* CrCu3O6 [#148]: ML-DFT-r2SCAN plasma frequency 1.0 eV
* La2Ti3Ga2Si2Ag [#82]: ML-DFT-r2SCAN plasma frequency 1.5 eV
* Mg8YBa3 [#156]: ML-DFT-r2SCAN plasma frequency 2.6 eV
* Ru2YHoB4 [#38]: ML-DFT-r2SCAN plasma frequency 3.3 eV